Approximate values from a learned model for materials that may not exist (not simulated directly)

Calculations on rhombohedral Bi₃Mg₂Nb₃O₁₄ (R-3m, #166) with ML-r²SCAN shifted to the HSE06 gap + spin-orbit coupling yield a theoretical maximum power conversion efficiency of a 0.5 μm thick solar cell from direct absorption of 4.5 %.

With ML-DFT (r2SCAN), we obtain for orthorhombic CsNbN₂ (Pbca, #61) a ΔE(VB1–VB2) of 0.000 eV.

Calculations on tetragonal SrGa₂Zn₂ (I4/mmm, #139) with ML-DFT (r2SCAN) yield a hydrostatic bulk modulus of 61 GPa.

With ML-r²SCAN shifted to the HSE06 gap, we obtain for rhombohedral Pb₃SF₃ (R-3, #148) a 589 nm refractive index of 2.82.

Calculations on rhombohedral RbBaCl₃ (R3c, #161) with ML-r²SCAN + spin-orbit coupling yield an Eg (r2SCAN+SOC) of 5.82 eV.

Calculations on monoclinic Ti₃Fe₂Ni₄Sn₃ (P2₁/m, #11) with ML-DFT (r2SCAN) yield an imaginary part of the dielectric constant due to interband transitions at 5 eV of 9.2.

With ML-DFT (r2SCAN), we obtain for V12NiAl3 (Pmmm) an energy width ΔE of the hyperbolic window of 0.000 eV.

Calculations on orthorhombic SrMgYAl₂ (Imm2, #44) with ML-DFT (r2SCAN) yield an imaginary part of the dielectric constant at a wavelength of 633 nm of 16.4.